{"compound": "Ag₇Ga", "space_group": "P6̄m2, no. 187", "method": "ML-r²SCAN", "estimated bandgap [eV]": 0.0}
{"compound": "Pu4Cu3O10", "space_group": "R3m", "method": "ML-r2SCAN+U", "modulus of rigidity [GPa]": 36}
{"compound": "53ZrO₂-47GeO₂ glass (mol%)", "method": "ML-r²SCAN", "remark": "a learned potential made the glass", "dielectric constant κ (static)": 14}
{"compound": "PuK₂O₃", "space_group": "Cmc2₁, no. 36", "method": "ML-r²SCAN", "effective hole mass [m_e]": 9}
{"compound": "SnSc₂O₅", "space_group": "Cmcm, no. 63", "method": "ML-r²SCAN", "remark": "without LO-TO splitting", "highest optical phonon frequency at Γ [cm^-1]": 737}
{"compound": "Co₃V₃Mg₂Si₃B", "space_group": "Pnma, no. 62", "method": "ML-PBEsol", "modulus of rigidity [GPa]": 89}
{"compound": "NbTlCs₂S₄", "space_group": "Fmm2, no. 42", "method": "ML-r2SCAN+rVV10", "effective hole mass [m_e]": 1.6}
{"compound": "Ta₃Bi₇O₁₈", "space_group": "P1, no. 1", "system": "Ta_Bi defect, under the most favorable growth conditions for the defect", "method": "ML-r2SCAN with HSE06 band edges", "remark": "further charges may be stable", "E_form (EF at midgap) [eV]": 0.5}
{"compound": "Al₃O₂F₅", "space_group": "Pnma, no. 62", "system": "at 300 kelvin", "method": "ML-r²SCAN", "lattice thermal conductivity without isotope scattering [W m-1 K-1]": 11}
{"compound": "Dy₂O₂CN₂", "space_group": "P3̄m1, no. 164", "method": "ML-r²SCAN", "high-frequency dielectric constant": 3.8}
{"compound": "amorphous Al67Si33 oxynitride with 34% N", "method": "an ML model of a learned potential", "ρ [g cm⁻³]": 2.9}
{"compound": "MnIrPr₂", "space_group": "P4mm, no. 99", "method": "ML-r²SCAN", "room-temperature resistivity [μΩ cm]": 73}
{"compound": "CaMg2MnSe4", "space_group": "I4/mmm", "system": "Mn vacancy, in the growth that favours it most", "method": "ML-r2SCAN with HSE06 band edges", "remark": "further charges may be stable", "E_form (EF at midgap) [eV]": -0.4}
{"compound": "Fe₅WSi₂", "space_group": "P4̄m2, no. 115", "method": "ML-r²SCAN", "free-carrier plasma frequency [eV]": 3.4}
{"compound": "AlAuCuZr", "space_group": "P6̄m2, no. 187", "method": "ML-r²SCAN", "K0 [GPa]": 144}
{"compound": "Mo₂LuCsO₈", "space_group": "P3̄m1, no. 164", "method": "ML-r²SCAN", "effective hole mass [m_e]": 5}
{"compound": "PaRb₃Ge₂O₆", "space_group": "C2/m, no. 12", "method": "ML-r²SCAN", "ΔHf [eV/atom]": -2.3}
{"compound": "amorphous In65As30Zn5 oxide", "method": "ML-r2SCAN+rVV10", "remark": "a learned potential made the glass", "formation energy per atom [eV/atom]": -1.8}
{"compound": "yttrium scandate", "space_group": "Pnma, no. 62", "system": "Mg_Sc defect", "method": "ML-HSE06", "remark": "further charges may be stable", "(0/−) acceptor level above the valence band [eV]": 0.5}
{"compound": "CdMg₂S₃", "space_group": "C2/m, no. 12", "method": "ML-r2SCAN+rVV10", "average electron effective mass [m_e]": 0.3}
{"compound": "Rb4Li3Ge2Bi3S12", "space_group": "P-1", "system": "at 300 K", "method": "ML-r2SCAN+rVV10", "lattice thermal conductivity without isotope scattering [W m-1 K-1]": 0.5}
{"compound": "BVO", "space_group": "I4₁/amd, no. 141", "method": "ML-r²SCAN", "κL (avg., isotopically pure, 300 K, r2SCAN-BTE) [W m-1 K-1]": 1.9}
{"compound": "CrK₂F₅", "space_group": "Pnma, no. 62", "method": "ML-r2SCAN+U", "remark": "without LO-TO splitting", "highest optical phonon frequency at Γ [cm^-1]": 607}
{"compound": "SeOF2", "space_group": "Pca21", "system": "(210) surface", "method": "ML-r2SCAN+rVV10", "surface energy per unit area [J m-2]": 0.2}
{"compound": "S₅Ge₃(100) surface", "space_group": "I4/mcm, no. 140", "method": "ML-r²SCAN", "surface energy per unit area [J m-2]": 0.1}
{"compound": "59.8Ta₂O₅-14La₂O₃-13.1Y₂O₃-13.1SiO₂ glass (mol%)", "method": "ML-r2SCAN+rVV10", "remark": "a learned potential made the glass", "E [GPa]": 90}
{"compound": "C₁₃H₁₉NO₂(100) surface", "space_group": "P1̄, no. 2", "method": "ML-r2SCAN+rVV10", "E_vac − E_VBM [eV]": 5.0}
{"compound": "amorphous Zr80Fe20 oxide", "method": "ML-r2SCAN with HSE06's shift", "remark": "a learned potential made the glass; this method failed a lab check", "estimated E_Tauc [eV]": 4.4}
{"compound": "85.7TeO₂-5.8La₂O₃-8.5TiO₂ glass (mol%)", "method": "ML-r2SCAN+rVV10", "remark": "a learned potential made the glass", "formation energy per atom [eV/atom]": -1.5}
{"compound": "HfBi₂O₄S", "space_group": "Pc, no. 7", "method": "ML-r2SCAN+rVV10", "ΔHf [eV/atom]": -2.1}
{"compound": "Ir₂RhCaB₂(110) surface", "space_group": "Cmmm, no. 65", "method": "ML-RPBE", "RPBE adsorption energy of H [eV]": -0.7}
{"compound": "ErSi on H-terminated diamond(001)", "method": "ML-r²SCAN", "interfacial energy σ [J m-2]": 1.5}